Surrogate-model predictions

* film of L12 NbIr₃(111) on hexagonal BaNiO₃(101̄0): ML-estimated r2SCAN+rVV10 (remark: this method failed a lab check: work of separation) work of separation per unit area 1.75 J/m²
* film of rhombohedral B₁₃C₂(011̄2) on fluorite CaF₂(110): ML-estimated r2SCAN+rVV10 (remark: this method failed a lab check: work of separation) work of separation per unit area 1.28 J/m²
* film of tetragonal Hf₃Si₂(100) on tetragonal Pd₄S(110): ML-estimated r2SCAN+rVV10 work of separation per unit area 5.28 J/m²
* film of B20 PdGa(100) on rhombohedral PdCoO₂(011̄5): ML-estimated r2SCAN+rVV10 work of separation per unit area 2.53 J/m²
* film of hexagonal WC(112̄0) on tetragonal MoO₂(001): ML-estimated r2SCAN+rVV10 work of separation per unit area 3.72 J/m²
* Pm-3m TbMg(111) on Fm-3m Ni(100): ML-estimated r2SCAN+rVV10 work of separation per unit area 3.33 J/m²
* film of bcc Nb(110) on cubic LaSe(100): ML-estimated r2SCAN+rVV10 work of separation per unit area 1.91 J/m²
* film of orthorhombic TcP₃(100) on scheelite CaWO₄(101): ML-estimated r2SCAN+rVV10 work of separation per unit area 0.44 J/m²
* film of hexagonal Sr(101̄0) on cubic Fe(100): ML-estimated r2SCAN+rVV10 work of separation per unit area 1.76 J/m²
* film of A15 Nb₃Au(100) on tetragonal Nb₅Te₄(110): ML-estimated r2SCAN+rVV10 work of separation per unit area 1.87 J/m²
* CuAu(101) on LaGaO3(010) (orthorhombic perovskite structure): ML-estimated r2SCAN+rVV10 (remark: this method failed a lab check: a work of adhesion's change between two substrates) interface separation energy 1.58 J/m²
* Pm-3m NbIr3(111) on Ibam SiS2(100): ML-estimated r2SCAN+rVV10 (remark: this method failed a lab check: work of separation) work of separation per unit area 1.65 J/m²